Surrogate-model predictions

Compound  Symmetry  Case  Functional  Result
Cu2O  Pn-3m  F on O's site next to Li on Cu's site  surrogate DFT-HSE06  binding energy (positive if they attract) (between neutral defects) 0.26 eV
3C-SiC  F-43m  Al on Si's site next to interstitial Cu  ML-DFT-HSE06  binding energy (positive if they attract) (Fermi level at the valence band's top) 0.63 eV
ZnO  -  calcium substitutional on zinc adjacent to an arsenic substitutional on oxygen  ML-predicted DFT-HSE06  binding energy (positive if they attract) (Fermi level at the conduction band's bottom) -0.31 eV
InGaZnO$_4$  P2/m  lutetium substitutional on zinc adjacent to a lithium substitutional on zinc, alloy with ordered site occupancy  ML-estimated DFT-HSE06  binding energy (positive if they attract) (Fermi level at the conduction band's bottom) 0.52 eV
C  Fd-3m  As on C's site next to F on C's site  ML-predicted DFT-HSE06  binding energy (positive if they attract) (As_C(+1) + F_C(+1) → As_C–F_C(+2)) 0.55 eV
CuAu-I ordered InGaAs2  P-4m2  Sc on In's site next to Sn on In's site, an ordered alloy  ML-predicted DFT-HSE06  binding energy (positive if they attract) (between neutral defects) -0.03 eV
InP  -  fluorine interstitial adjacent to a gallium substitutional on phosphorus  ML-estimated DFT-HSE06  binding energy (positive if they attract) (Ga_P(+1) + F_i(0) → Ga_P–F_i(+1)) 1.09 eV
monoclinic HfO$_2$  -  tellurium substitutional on oxygen adjacent to an aluminum substitutional on hafnium  ML-DFT-HSE06  binding energy (positive if they attract) (Fermi level at the conduction band's bottom) 1.37 eV
anatase (TiO$_2$)  -  nickel interstitial adjacent to an yttrium substitutional on titanium  ML-predicted DFT-HSE06  binding energy (positive if they attract) (Y_Ti(-1) + Ni_i(0) → Y_Ti–Ni_i(-1)) 0.15 eV
zinc-blende ZnS  F$\bar{4}$3m  iodine substitutional on sulfur adjacent to a carbon substitutional on zinc  surrogate DFT-HSE06  binding energy (positive if they attract) (between neutral defects) 1.98 eV
zinc-blende GaP  F-43m  Be on Ga's site next to Cl on P's site  surrogate DFT-HSE06  binding energy (positive if they attract) (Fermi level at mid-gap) 1.2 eV
diamond cubic Si  Fd-3m  interstitial H next to interstitial vanadium (V, which isn't a vacancy)  estimated DFT-HSE06  binding energy (positive if they attract) (Fermi level at the conduction band's bottom) 1.69 eV